{"compound": "Y₃Zr₃TaPd₈", "space_group": "R-3m", "method": "ML-DFT-r2SCAN", "width of the photon-energy range with hyperbolic dispersion [eV]": 0.000}
{"compound": "Pr₆TiSb₂", "space_group": "I4₁/amd", "method": "ML-r²SCAN+rVV10", "width of the photon-energy range with hyperbolic dispersion [eV]": 0.000}
{"compound": "La₂Pd₂Pt₅", "space_group": "R-3m", "method": "ML-DFT-r2SCAN", "width of the photon-energy range with hyperbolic dispersion [eV]": 0.000}
{"compound": "Ac₂F₅", "space_group": "I4₁/amd", "method": "ML-DFT-r2SCAN", "width of the photon-energy range with hyperbolic dispersion [eV]": 0.527}
{"compound": "MgZr₂Rh₅B₂", "space_group": "P4/mbm", "method": "ML-DFT-r2SCAN", "width of the photon-energy range with hyperbolic dispersion [eV]": 0.000}
{"compound": "Bi₆TeS₅", "space_group": "Ccc2", "method": "ML-DFT-r2SCAN", "width of the photon-energy range with hyperbolic dispersion [eV]": 0.000}
{"compound": "MgAu₂Al₃", "space_group": "Pmc2₁", "method": "ML-DFT-r2SCAN", "width of the photon-energy range with hyperbolic dispersion [eV]": 0.000}
{"compound": "Er₃Ir₄Al₇", "space_group": "C2/m", "method": "ML-DFT-r2SCAN", "width of the photon-energy range with hyperbolic dispersion [eV]": 0.000}
{"compound": "Mg₄AgZn₃", "space_group": "R-3m", "method": "ML-DFT-r2SCAN", "width of the photon-energy range with hyperbolic dispersion [eV]": 0.000}
{"compound": "CaZn2In6", "space_group": "P4/mmm", "method": "ML-DFT-r2SCAN", "width of the photon-energy range with hyperbolic dispersion [eV]": 0.000}
{"compound": "HfMnPtAl₅", "space_group": "I4mm", "method": "ML-DFT-r2SCAN", "width of the photon-energy range with hyperbolic dispersion [eV]": 0.000}
{"compound": "Y₉Ni₂Hg₃", "space_group": "C2/m", "method": "ML-r²SCAN+rVV10", "width of the photon-energy range with hyperbolic dispersion [eV]": 0.000}
{"compound": "Zr₇Nb₅", "space_group": "Immm", "method": "ML-DFT-r2SCAN", "width of the photon-energy range with hyperbolic dispersion [eV]": 0.000}
{"compound": "Co₇Cu₄Ge₁₂Pt", "space_group": "Cmmm", "method": "ML-DFT-r2SCAN", "width of the photon-energy range with hyperbolic dispersion [eV]": 0.000}
{"compound": "La₃Ca₂In₃", "space_group": "Immm", "method": "ML-DFT-r2SCAN", "width of the photon-energy range with hyperbolic dispersion [eV]": 0.000}
{"compound": "ZrMnPd₆", "space_group": "P4/mmm", "method": "ML-DFT-r2SCAN", "width of the photon-energy range with hyperbolic dispersion [eV]": 0.000}
{"compound": "La₄Ir₃Au", "space_group": "Pmm2", "method": "ML-DFT-r2SCAN", "width of the photon-energy range with hyperbolic dispersion [eV]": 0.000}
{"compound": "Hf₆Ti₅Al₄Si₂N₁₄", "space_group": "P4/mmm", "method": "ML-DFT-r2SCAN", "width of the photon-energy range with hyperbolic dispersion [eV]": 0.005}
{"compound": "Ru₅ZnP", "space_group": "P4/mmm", "method": "ML-DFT-r2SCAN", "width of the photon-energy range with hyperbolic dispersion [eV]": 0.000}
{"compound": "Y10Ag3S4", "space_group": "P21", "method": "ML-DFT-r2SCAN", "width of the photon-energy range with hyperbolic dispersion [eV]": 0.000}
{"compound": "Co₃Ni₂Pt₄", "space_group": "P-6m2", "method": "ML-DFT-r2SCAN", "width of the photon-energy range with hyperbolic dispersion [eV]": 0.000}
{"compound": "Eu₂Hf₆N₂O₁₅", "space_group": "P-4m2", "method": "ML-DFT-r2SCAN", "width of the photon-energy range with hyperbolic dispersion [eV]": 0.001}
{"compound": "Ni₂PtGe₈", "space_group": "C2/m", "method": "ML-DFT-r2SCAN", "width of the photon-energy range with hyperbolic dispersion [eV]": 0.000}
{"compound": "Ca₂Pt₄Zn₃Ge", "space_group": "P-4m2", "method": "ML-DFT-r2SCAN", "width of the photon-energy range with hyperbolic dispersion [eV]": 0.000}
{"compound": "Pt₄RuSb", "space_group": "C2/c", "method": "ML-DFT-r2SCAN", "width of the photon-energy range with hyperbolic dispersion [eV]": 0.000}
{"compound": "Hf4GeSiC2", "space_group": "P-6m2", "method": "ML-DFT-r2SCAN", "width of the photon-energy range with hyperbolic dispersion [eV]": 0.000}
{"compound": "Ti2As", "space_group": "I41/amd", "method": "ML-DFT-r2SCAN", "width of the photon-energy range with hyperbolic dispersion [eV]": 0.000}
{"compound": "TbCa₆Ga₆", "space_group": "P6/mmm", "method": "ML-DFT-r2SCAN", "width of the photon-energy range with hyperbolic dispersion [eV]": 0.000}
{"compound": "SeRu₃Pd₃", "space_group": "R3m", "method": "ML-DFT-r2SCAN", "width of the photon-energy range with hyperbolic dispersion [eV]": 0.000}
{"compound": "Ca₂Ni₂Zn", "space_group": "R-3m", "method": "ML-r²SCAN+rVV10", "width of the photon-energy range with hyperbolic dispersion [eV]": 0.000}
{"compound": "Co₂PdIr", "space_group": "Cmmm", "method": "ML-DFT-r2SCAN", "width of the photon-energy range with hyperbolic dispersion [eV]": 0.000}
{"compound": "Fe₈Ni₁₄Sn₂Ir₇", "space_group": "P312", "method": "ML-DFT-r2SCAN", "width of the photon-energy range with hyperbolic dispersion [eV]": 0.000}